Within an ML model of a learned potential, amorphous Si<sub>30</sub>As<sub>8</sub>Se<sub>62</sub> (at.%) is found to have a mass density (ρ) of 3.15 g/cm^3. MgGaCo3Se (Pmmm) was studied in ML-r2SCAN, where its estimated VBM–CBM gap equals 0.00 eV. trigonal Na<sub>6</sub>U<sub>6</sub>Fe<sub>3</sub>W<sub>2</sub>S<sub>23</sub> (#156) was studied in ML-r²SCAN+rVV10, where its plasma frequency equals 0.32 eV. Within ML-r²SCAN+rVV10, tetragonal HgCd<sub>13</sub>P<sub>4</sub>Se<sub>8</sub> (#111) is found to have a G of 16.7 GPa.